Estimates for ideal, clean interfaces

ML-predicted r2SCAN+rVV10 gives trigonal CaSb2O6(10-11) deposited on tetragonal SrMoO4(101) a work of separation of 1.34 J/m². ML-predicted r2SCAN+rVV10 gives cubic ThRh3(110) deposited on rhombohedral RbLaS2(10-14) (remark: this method failed a lab check: work of separation) a work of separation of 1.81 J/m².